# Machine-learning estimates (not simulated directly)

ML-HSE06 + spin-orbit coupling run on AlGaAs (43.75% Al)/SiGe (84.375% Ge) heterojunction, (001) orientation, at the in-plane lattice constant of Si₀.₆₂₅Ge₀.₃₇₅ (remark: this method failed a lab check) finished: VBO (Al₀.₄₃₇₅Ga₀.₅₆₂₅As relative to Si₀.₁₅₆₂₅Ge₀.₈₄₃₇₅) = -0.69 eV
ML-r²SCAN+rVV10 run on magnesium oxide (100) on SiGe(110) (remark: this method failed a lab check) finished: W_sep = 0.36 J m-2
ML-r²SCAN+rVV10 run on Rb₆TeI₃Br₂Cl₅ [P1̄] finished: electron band mass = 3.3 m0
ML-r2SCAN run on Pd₂PoO₄ [I4₁/a], (101) slab finished: ionization potential = 4.88 eV